Properties predicted by machine learning for real and hypothetical materials (not first-principles results).

[ML-r2SCAN meta-GGA] Ru4Sn6Zn2Mg3Ca3 (001) [Cmcm]: surface energy γ = 0.99 J m-2
[ML-r2SCAN meta-GGA] yttrium orthovanadate [Cmcm]: ε_elec from r2SCAN = 3.63
[ML-RPBE] Cd2MgO3 (100) [Pmmn]: ΔE_OH* (RPBE) = 1.58 eV
[ML-r2SCAN meta-GGA] magnesium pyroarsenate (010) [P21/c]: VBM depth below vacuum = 7.82 eV
[an ML model of the study of adsorption in HSE06+D4 (starting from r2SCAN's structures)] Ni5Co (021) [Cmmm]: energy change on sulfur adsorption using the HSE06 hybrid functional with Grimme's D4 dispersion = -2.37 eV
[ML-r2SCAN+rVV10] bilayer NiGa2S4 (remark: this method failed a lab check): reversible work of separation per unit interface area = 0.271 J m-2
[ML-HSE06 hybrid DFT] AgH2PO4 [P21/c]: predicted band gap E_g = 4.26 eV
[ML-r2SCAN meta-GGA] LiSi2Ag3Hg2Te8 [I-4], temperature: 300: mean κ_lat at 300 K with no phonon–isotope scattering (r2SCAN phonon BTE) = 0.42 W m⁻¹ K⁻¹
[ML-r2SCAN+U+rVV10] CuCs3Cl5 [I422]: m_h* = 7.0 mₑ
[ML-r2SCAN+rVV10 with HSE06 band edges] CsH(100)/AlNbO4(20-1) heterostructure: valence band offset E_v(CsH) − E_v(AlNbO4) = 2.14 eV
[ML-r2SCAN+U] CrBiBa2O6 [P21], for T = 300 K: monoisotopic lattice thermal conductivity = 1.46 W m⁻¹ K⁻¹
[ML-r2SCAN meta-GGA] CsSeF6 [R-3m]: average electron effective mass = 8.1 mₑ
[ML-HSE06 hybrid DFT] CaAg2AlF8 [P2/m]: predicted band gap E_g = 0.45 eV
[ML-r2SCAN+rVV10] amorphous As25In27Se43Te5 (remark: a learned potential made the glass): modulus of elasticity in tension = 29.1 GPa
[ML-r2SCAN+U] TiCuLa2O6 [R3m]: m_h* = 1.67 mₑ
[ML-DD-r2SCANH with spin-orbit coupling] ZrMgCa4CN6 [Pnma]: predicted band gap E_g = 3.25 eV